Machine-learning estimates for known or invented materials.

Formula  Functional  Unrelaxed work of adhesion [J/m^2]
arsenic(01-12)/ML zirconium triselenide junction  ML-r2SCAN+rVV10  0.42
monolayer phosphorene on Ir(100)  ML-r2SCAN+rVV10  4.62
palladium ditelluride/ML palladium disulfide junction  ML-r2SCAN+rVV10  0.30
niobium nitride (100)/ML gallium telluride junction  ML-r2SCAN+rVV10  0.86
nickel disilicide (111)/ML antimonene junction  ML-r2SCAN+rVV10  0.79
zirconium silicon selenide/ML gallium(II) sulfide junction  ML-r2SCAN+rVV10  0.25
titanium carbide (100)/ML bismuth oxybromide junction  ML-r2SCAN+rVV10  0.33
1T-TaSe2/ML tin selenide junction  ML-r2SCAN+rVV10  0.39
ruthenium(11-20)/ML tin diselenide junction  ML-r2SCAN+rVV10  6.39
cobalt(10-10)/ML hafnium diselenide junction  ML-r2SCAN+rVV10  1.08
monolayer Sb2Te3 on TaSe2  ML-r2SCAN+rVV10  0.30
iridium(100)/ML zirconium disulfide junction  ML-r2SCAN+rVV10  2.34
niobium(110)/ML platinum ditelluride junction  ML-r2SCAN+rVV10  2.02
Nb2CS2/ML bismuth selenide junction  ML-r2SCAN+rVV10  0.27
zirconium silicon selenide/ML molybdenum disulfide junction  ML-r2SCAN+rVV10  0.29
tungsten disilicide (110)/ML zirconium nitride chloride junction  ML-r2SCAN+rVV10  0.38
palladium(100)/ML bismuth selenide junction  ML-r2SCAN+rVV10  2.35
gold(110)/ML bismuth oxybromide junction  ML-r2SCAN+rVV10  0.45
molybdenum(110)/ML zirconium disulfide junction  ML-r2SCAN+rVV10  2.50
vanadium nitride (100)/ML palladium disulfide junction  ML-r2SCAN+rVV10  0.81
monolayer HfSe2 on Au(111)  ML-r2SCAN+rVV10  0.58
vanadium ditelluride/ML hafnium diselenide junction  ML-r2SCAN+rVV10  0.27
titanium nitride (110)/ML α-In2Se3 (tetrahedral indium down) junction  ML-r2SCAN+rVV10  2.77
monolayer TiS3 on Cu(100)  ML-r2SCAN+rVV10  1.55
thallium(0001)/ML tin disulfide junction  ML-r2SCAN+rVV10  0.61
palladium(111)/ML bismuth selenide junction  ML-r2SCAN+rVV10  1.56
monolayer PtS2 on HfTe2  ML-r2SCAN+rVV10  0.24
platinum(111)/ML bismuth telluride junction  ML-r2SCAN+rVV10  1.65
osmium(10-10)/ML germanium monosulfide junction  ML-r2SCAN+rVV10  3.54
rhodium(110)/ML bismuth oxyiodide junction  ML-r2SCAN+rVV10  1.05
monolayer WSe2 on ZrSiS  ML-r2SCAN+rVV10  0.31
monolayer PtTe2 on VS2  ML-r2SCAN+rVV10  0.34